Approximate values from a learned model for real and hypothetical materials:

When the ScZn₁₂/GaN(101̄0) interface is calculated with ML-r²SCAN, the interfacial energy γ is 1.0 J/m^2.